Neural-network predictions (not simulated directly).

With ML-r2SCAN+U, we obtain for Ba4Ca2Si3O12 (space group Pnma) an elastic constant (C33) of 155 GPa.